Machine-learning estimates, not calculations

- Hf2S(10-12) (P63/mmc)/MgGeAs2(110) (I-42d): estimated r2SCAN+rVV10 (remark: this method failed a lab check: work of separation) work of separation 2.7 J/m²
- SrCuAs(0001) (P63/mmc)/AlSb(111)A (F-43m): estimated r2SCAN+rVV10 work of separation 1.19 J/m²
- Sr2Nb5O9(001) (P4/mmm)/In(001) (I4/mmm): estimated r2SCAN+rVV10 work of separation 0.87 J/m²
- V3Sb(110) (Pm-3n)/Sr4As2O(001) (I4/mmm): estimated r2SCAN+rVV10 (remark: this method failed a lab check: work of separation) work of separation 1.79 J/m²
- Pnma Nb2C(201) on Pnnm CuSe2(010): estimated r2SCAN+rVV10 work of separation 3.18 J/m²
- HfB2(10-11) (P6/mmm)/MnAs(10-10) (P63/mmc): estimated r2SCAN+rVV10 work of separation 2.08 J/m²
- NaScO2(0001) (R-3m)/La2Si2O7(011) (P21/c): estimated r2SCAN+rVV10 work of separation 1.83 J/m²
- CuCl(110) (F-43m)/RbLaO2(10-14) (R-3m): estimated r2SCAN+rVV10 work of separation 0.63 J/m²